Surrogate-model predictions

Crystal	Theory	Remark	Result
cubic BaNbO3(111) with a cubic LuPd(111) overlayer	ML-estimated r2SCAN+rVV10	-	work of separation (WoS) 2.67 J/m²
Co(0001)–C-terminated W2C(110) (ζ-Fe2N structure) interface	ML-estimated r2SCAN+rVV10	this method has passed no lab check, and failed one on pairs that react	interfacial cleavage energy 3.54 J/m²
Ca(001)–SrSnO3(001) (orthorhombic perovskite structure) interface	ML-estimated r2SCAN+rVV10	this method failed a lab check: a work of adhesion's change between two substrates	interfacial cleavage energy 2.72 J/m²
cubic InP(110) with a trigonal Ta2C(01-11) overlayer	ML-estimated r2SCAN+rVV10	this method failed a lab check: work of separation	work of separation (WoS) 1.94 J/m²